Neural-network predictions for known or invented materials (not calculations)

Ti$_7$TeO$_{16}$ (space group P1) by ML-r2SCAN and HSE06 → electronic contribution to the dielectric constant 5.51
Immm Na2PtO2(001) on Pnma CaSnO3(100), fit 2 by ML-r2SCAN+rVV10 with HSE06 band edges → VBO (Na$_2$PtO$_2$ relative to CaSnO$_3$) 2.63 eV
Mn4Cr8Si3Se14S7 (space group P-3m1), (10-12) surface by ML-r2SCAN+D4 → surface energy per unit area 0.74 J/m²
amorphous Zr$_{0.6}$Lu$_{0.4}$O$_{1.54}$N$_{0.17}$ on a GaN substrate by ML-r2SCAN with hybrid band edges (remark: a learned potential made the glass; this method failed a lab check) → ΔE$_c$ (Zr$_{0.6}$Lu$_{0.4}$O$_{1.54}$N$_{0.17}$ relative to GaN) 1.25 eV
amorphous Tb$_{0.7}$Al$_{0.3}$O$_{0.91}$N$_{0.39}$ on a 4H-SiC substrate by ML-r2SCAN with hybrid band edges (remark: a learned potential made the glass; this method failed a lab check; 4f levels left out) → ΔE$_c$ (Tb$_{0.7}$Al$_{0.3}$O$_{0.91}$N$_{0.39}$ relative to 4H-SiC) 0.04 eV
TiP$_2$Te$_6$ (space group R3) by ML-r2SCAN+rVV10 (remark: without LO-TO splitting) → highest optical phonon frequency at Γ 421 cm-1
Ra2NbMoO6 (space group Fm-3m), Nb and Ra on each other's sites, charge: 0 by ML-r2SCAN+U → total energy change on exchanging the positions of two nearby atoms 6.80 eV
CuCo$_2$In$_2$Hf (space group P6$_3$/mmc) by ML-r2SCAN → estimated band gap 0.00 eV
CaHf on amorphous ZrO2 by ML-r2SCAN (remark: a learned potential made the glass) → work of separation W$_{sep}$ without relaxation 3.49 J/m²
P6$_3$/mmc GaS(0001)/P$\bar{3}$m1 MgI$_2$(0001) by ML-r2SCAN+rVV10 with HSE06 band edges → VBO (GaS relative to MgI$_2$) 0.66 eV
Sr2CaSn6N6 (space group R-3), (11-20) surface by ML-r2SCAN → ionization potential 3.96 eV
BeReON$_2$H (space group R3m) by ML-r2SCAN+rVV10 → hole effective mass m$_p$* 0.62 m0
Li$_4$BaN$_2$ (space group I4$_1$/amd) by ML-HSE06 → estimated band gap 1.44 eV
(0 1 0) Cs$_2$K$_2$Cd$_3$O$_5$ surface (space group P$\bar{1}$) by ML-r2SCAN → surface energy per unit area 0.38 J/m²
amorphous W62Cu27Pt11 by ML-r2SCAN (remark: a learned potential made the glass) → mass density 16.46 g/cm^3
(10$\bar{1}$0) CsRbSi$_4$O$_9$ surface (space group P6$_3$) by ML-r2SCAN → ionization potential 5.24 eV
Cu(111) on BeO(11−20) (wurtzite structure) by ML-r2SCAN+rVV10 (remark: this method failed a lab check) → separation work 0.64 J/m²
two-layer TaCrSe$_5$ by ML-r2SCAN+rVV10 (remark: this method failed a lab check) → work of adhesion (W$_{ad}$) 0.389 J/m²
a-Si$_{0.67}$Mg$_{0.33}$O$_{1.477}$N$_{0.128}$ by ML-r2SCAN (remark: a learned potential made the glass) → formation energy E$_f$ -2.74 eV per atom
Ca2Cu3B3Te7S3 (space group Cc) by ML-r2SCAN → modulus of rigidity 12.7 GPa
(0 0 1) Fe$_2$Pd$_3$Ge surface (space group P4/mmm) by ML-r2SCAN → surface energy per unit area 1.29 J/m²
Ca2AgYS4 (space group Fmm2) by ML-r2SCAN → hole effective mass m$_p$* 0.77 m0
interface of Ba$_{0.5}$Sr$_{0.5}$HfO$_3$ with K$_{0.5}$Ag$_{0.5}$TaO$_3$ on a (001) SrHf$_{0.5}$Sn$_{0.5}$O$_3$ substrate by an ML model of a dielectric-dependent hybrid + SOC (remark: this method failed a lab check) → CBO (K$_{0.5}$Ag$_{0.5}$TaO$_3$ relative to Ba$_{0.5}$Sr$_{0.5}$HfO$_3$) -1.91 eV
monolayer Bi2Te3 on Ta2Se by ML-r2SCAN+rVV10 with HSE06 band edges (remark: this method failed a lab check) → φ$_{Bn}$ -0.73 eV